Estimates, from a fitted model

For each compound: ML-estimated fusion temperature [K]; ML-estimated bulk modulus [GPa]
P63/mmc F2 | 76.5, 3.87
rubidium aluminum fluoride (RbAl<sub>3</sub>F<sub>10</sub>) | 1052, 58
F2Se | 380, 16.0
Gd-Ru-Co compound Gd<sub>26</sub>Ru<sub>8</sub>Co<sub>9</sub> | 1084, 63
Cs<sub>3</sub>F<sub>6</sub>Fe | 975, 29.9
tantalum carbide (Ta<sub>3</sub>C) (Pm-3n) | 2892, 246
Tm-Bi compound Tm<sub>3</sub>Bi | 1888, 57
lithium cobalt palladium chloride (Li<sub>2</sub>CoPdCl<sub>8</sub>) | 542, 20.9